ML estimates for real and hypothetical materials:

Calculations on KLiH2Cl4 [I422] with ML-r2SCAN yield a r2SCAN Eg w/o SOC of 6.32 eV.
With ML-r2SCAN, we obtain for Ba8Si8Ge2BiP12 [P2/c, no. 13] a r2SCAN Eg w/o SOC of 0.42 eV.
Calculations on Ra7Ga7B8Cl7O43 [C2/c, no. 15] with ML-r2SCAN yield a r2SCAN Eg w/o SOC of 4.00 eV.
Calculations on BaMgHfZrO6 [F-43m, no. 216] with ML-r2SCAN yield a r2SCAN Eg w/o SOC of 4.09 eV.
With ML-r2SCAN, we obtain for Ag2HgSiTe4 [I-42m, no. 121] a r2SCAN Eg w/o SOC of 0.23 eV.
Calculations on CaLaSe2F [P4/nmm, no. 129] with ML-r2SCAN yield a r2SCAN Eg w/o SOC of 0.47 eV.
Calculations on K2PaTaO6 [Fm-3m, no. 225] with ML-r2SCAN yield a r2SCAN Eg w/o SOC of 3.45 eV.
With ML-r2SCAN, we obtain for GeSP [P2_1, no. 4] a r2SCAN Eg w/o SOC of 1.75 eV.
With ML-r2SCAN, we obtain for NaAg2H3 [Pmmn, no. 59] a r2SCAN Eg w/o SOC of 1.16 eV.
With ML-r2SCAN, we obtain for Rb4Br3Cl [Cmmm, no. 65] a r2SCAN Eg w/o SOC of 5.05 eV.
Calculations on Rb3Li6BiMo2O13 [P1] with ML-r2SCAN yield a r2SCAN Eg w/o SOC of 2.89 eV.
With ML-r2SCAN, we obtain for Rb2Zn3SnP4 [C222] a r2SCAN Eg w/o SOC of 0.49 eV.
With ML-r2SCAN, we obtain for B9H10Br2N2O3 [P-1] a r2SCAN Eg w/o SOC of 4.00 eV.
Calculations on SrPtUO6 [P-31c, no. 163] with ML-r2SCAN yield a r2SCAN Eg w/o SOC of 1.64 eV.
With ML-r2SCAN, we obtain for Cs2K2IBr4F7 [P2_13, no. 198] a r2SCAN Eg w/o SOC of 2.24 eV.
With ML-r2SCAN, we obtain for LaAgSbF [P4/nmm, no. 129] a r2SCAN Eg w/o SOC of 0.23 eV.